Surrogate-model predictions

A Va_Al-Be_Al pair in alpha-Al₂O₃ was studied in ML-HSE (remark: shallow levels aren't counted), where its E(0/−) - E_VBM equals 1.48 eV.